ML estimates for materials that may not exist (not simulated directly):

## Ta2Se/ZrS2 monolayer contact
ML-r2SCAN+rVV10 results
unrelaxed work of adhesion: 0.4 J m-2

## Ti2CCl2/GaS monolayer contact
ML-r2SCAN+rVV10 results
unrelaxed work of adhesion: 0.2 J m-2

## monolayer GeS on CoSi2(111)
ML-r2SCAN+rVV10 results
unrelaxed work of adhesion: 1.2 J m-2

## Y(10-10)/WSe2 monolayer contact
ML-r2SCAN+rVV10 results
unrelaxed work of adhesion: 1.9 J m-2

## monolayer α-In2Se3 (tetrahedral In down) on TaN(100)
ML-r2SCAN+rVV10 results
unrelaxed work of adhesion: 2.9 J m-2

## NiSi2(111)/MoTe2 monolayer contact
ML-r2SCAN+rVV10 results
unrelaxed work of adhesion: 0.4 J m-2

## monolayer PdSe2 on Ir(111)
ML-r2SCAN+rVV10 results
unrelaxed work of adhesion: 2.7 J m-2

## RhTe2/WS2 monolayer contact
ML-r2SCAN+rVV10 results
unrelaxed work of adhesion: 0.3 J m-2

## monolayer PbI2 on TiSe2
ML-r2SCAN+rVV10 results
unrelaxed work of adhesion: 0.2 J m-2

## PtTe/PtTe2 monolayer contact
ML-r2SCAN+rVV10 results
unrelaxed work of adhesion: 0.4 J m-2

## monolayer BiOI on ZrC(100)
ML-r2SCAN+rVV10 results
unrelaxed work of adhesion: 0.4 J m-2

## monolayer WSi2N4 on Sc(0001)
ML-r2SCAN+rVV10 results
unrelaxed work of adhesion: 0.8 J m-2

## VN(100)/HfSe2 monolayer contact
ML-r2SCAN+rVV10 results
unrelaxed work of adhesion: 0.6 J m-2

## Ca2N/PtS2 monolayer contact
ML-r2SCAN+rVV10 results
unrelaxed work of adhesion: 2.2 J m-2

## ZrC(100)/ZrSe2 monolayer contact
ML-r2SCAN+rVV10 results
unrelaxed work of adhesion: 0.8 J m-2

## Ni(100)/GeSe monolayer contact
ML-r2SCAN+rVV10 results
unrelaxed work of adhesion: 3.5 J m-2

## PtTe2/PbI2 monolayer contact
ML-r2SCAN+rVV10 results
unrelaxed work of adhesion: 0.2 J m-2

## graphite/GeS monolayer contact
ML-r2SCAN+rVV10 results
unrelaxed work of adhesion: 0.3 J m-2

## Ru(11-20)/WSSe monolayer (Se side down) contact
ML-r2SCAN+rVV10 results
unrelaxed work of adhesion: 1.4 J m-2

## monolayer Bi2Se3 on Mg(10-10)
ML-r2SCAN+rVV10 results
unrelaxed work of adhesion: 1.9 J m-2

## Pd(110)/PdSe2 monolayer contact
ML-r2SCAN+rVV10 results
unrelaxed work of adhesion: 1.9 J m-2

## TiSe2/Sb2Te3 monolayer contact
ML-r2SCAN+rVV10 results
unrelaxed work of adhesion: 0.3 J m-2

## In(101)/HfS2 monolayer contact
ML-r2SCAN+rVV10 results
unrelaxed work of adhesion: 0.5 J m-2

## monolayer MoTe2 on Pt(111)
ML-r2SCAN+rVV10 results
unrelaxed work of adhesion: 1.4 J m-2